Rough figures, taken from calculations and perturbed at random

corundum Al₂O₃ (space group R-3c), Arᵢ migration, q = 0 by approximate r2SCAN meta-GGA (remark: The lowest form's or the saddle's largest moves, in the smaller cell and then in HSE06, add up to over 0.8 Å, so HSE06's value is less sure) -> migration barrier in the (0 0 1) plane 1.11 eV
bulk 2H-MoS₂ (space group P6₃/mmc), Geᵢ migration, q = +2 by approximate r2SCAN meta-GGA (remark: r2SCAN's barrier changed by -0.16 eV from the smaller supercell to the larger, so it may not be converged in the cell's size) -> migration barrier in the (0 0 1) plane 1.19 eV
wurtzite GaN (space group P6₃mc), indium–vacancy pair moving on the gallium sublattice, q = -3 by approximate r2SCAN meta-GGA -> migration barrier in the (0 0 1) plane 2.04 eV
bixbyite Y₂O₃ (space group Ia-3), Alᵢ migration, q = +3 by approximate r2SCAN meta-GGA -> 3D migration barrier 1.98 eV
LaAlO3 (space group R-3c), K migration by the interstitial mechanism, rhombohedral, charge +1 by approximate r2SCAN meta-GGA -> 3D migration barrier 1.27 eV
zincblende BAs (space group F-43m), selenium–vacancy pair moving on the arsenic sublattice, q = 0 by approximate r2SCAN meta-GGA (remark: In r2SCAN the search met a form with two or more host atoms on other elements' sites, 4.9 eV under the path's top; The r2SCAN search in 64 sites also met a path whose top is at only about 6.1 eV; The program warned of unstable_filling at the lowest form or on the highest hop, so an electronic state may not be the lowest; At the highest saddle the closed shell isn't the lowest electronic state) -> 3D migration barrier 6.83 eV
GaAs (space group F-43m), Cl migration by the interstitial mechanism, zinc-blende, charge +1 by approximate r2SCAN meta-GGA -> 3D migration barrier 1.41 eV
Ga2O3 (space group C2/m), Ar migration by the interstitial mechanism, β-phase, charge 0 by approximate r2SCAN meta-GGA -> [0 1 0] migration barrier 0.07 eV
zincblende ZnSe (space group F-43m), Heᵢ migration, q = 0 by approximate r2SCAN meta-GGA -> 3D migration barrier 0.82 eV
zincblende GaSb (space group F-43m), Brᵢ migration, q = -1 by approximate HSE06 hybrid DFT (remark: In r2SCAN, at the highest saddle, a mostly filled level lies 0.26 eV above the host's conduction edge, so with that method's gap the defect may not hold this charge there) -> 3D migration barrier 0.71 eV
monoclinic HfO₂ (space group P2₁/c), Crᵢ migration, q = +3, unpaired electrons: 3 by approximate r2SCAN meta-GGA -> [1 0 1] migration barrier 2.85 eV
hexagonal BN (space group P6₃/mmc), Znᵢ migration, q = 0 by approximate r2SCAN meta-GGA -> migration barrier in the (0 0 1) plane 0.6 eV
ordered ferroelectric HfZrO₄ (space group Pc), Wᵢ migration, q = +6 by approximate r2SCAN meta-GGA (remark: r2SCAN's barrier changed by -1.08 eV from the smaller supercell to the larger, so it may not be converged in the cell's size; In r2SCAN a form with the displaced host atom further from the guest, or the host further rearranged, lies up to 0.8 eV below the lowest compact form; The r2SCAN search in 96 sites also met a path whose top is at only about 2.0 eV) -> [0 0 1] migration barrier 2.84 eV
bixbyite Sc₂O₃ (space group Ia-3), nitrogen–vacancy pair moving on the oxygen sublattice, q = +1 by approximate r2SCAN meta-GGA -> 3D migration barrier 1.53 eV
rutile GeO₂ (space group P4₂/mnm), interstitial vanadium diffusion, q = +3, unpaired electrons: 2 by approximate r2SCAN meta-GGA -> [0 0 1] migration barrier 0.6 eV
Ge (space group Fd-3m), Pd migration by the interstitial mechanism, diamond-cubic, charge 0 by approximate HSE06 hybrid DFT -> 3D migration barrier 0.05 eV